Formula & Space group & System & Functional & Remark & Result \\
\hline
ML BiOCl in contact with Bi(01$\bar{1}$2) & - & - & ML-r2SCAN+rVV10 with HSE06 band edges & this method failed a lab check & n-type Schottky barrier -0.22 eV \\
monoclinic RhCaO(100) surface & P2$_1$/c & - & ML-r2SCAN+rVV10 & - & specific surface energy 1.10 J/m^2 \\
amorphous Sb29In13Se58 & - & - & ML-r2SCAN+rVV10 & a learned potential made the glass & mass density (ρ) 5.37 g/cm3 \\
tetragonal Ra$_2$Fe$_2$OS$_2$F$_2$ & I4/mmm & at 300 K & ML-r2SCAN & - & lattice thermal conductivity without isotope scattering 2.92 W/mK \\
amorphous Hf$_{0.53}$Zr$_{0.4}$La$_{0.07}$O$_{1.96}$ & - & - & ML-r2SCAN with HSE06's shift & a learned potential made the glass; this method failed a lab check & estimated optical gap E$_{opt}$ from Tauc extrapolation 5.25 eV \\
monoclinic Tl$_{10}$Ag$_3$Bi$_2$As$_3$Se$_2$S$_{10}$ & P2$_1$/c & - & ML-r2SCAN+rVV10 & without LO-TO splitting & highest phonon wavenumber at q = 0 (without LO–TO splitting) 321 cm⁻¹ \\
rhombohedral Sr$_3$CoScO$_6$ & R$\bar{3}$c & - & ML-r2SCAN+rVV10 & - & average electron effective mass 7.9 m_0 \\
rhombohedral Al$_3$AsS$_3$ & R3m & temperature: 300 & ML-r2SCAN+rVV10 & - & average lattice thermal conductivity κ$_L$ at 300 K without isotope scattering (Boltzmann transport equation, r2SCAN) 20.3 W/mK \\